Properties predicted by machine learning for real and hypothetical materials (not first-principles results)

We ran ML-r2SCAN+rVV10 on a-Si0.82B0.14P0.04O1.95 (remark: a learned potential made the glass) and found that its E is 57 GPa.
We ran ML-r2SCAN with HSE06 band edges on a Mg-on-Er substitution (Mg_Er) in ErMoO4Cl (space group C2/m) (remark: further charges may be stable; 4f levels left out) and found that its (+/0) CTL above the VBM is 0.5 eV.